Machine-learning estimates, not calculations

Q: What does surrogate HSE06 give for a vacancy on the O sublattice in the first coordination shell of the N interstitial in monoclinic HfO2?
A: The complex binding energy for total charge +1 is 2.39 eV.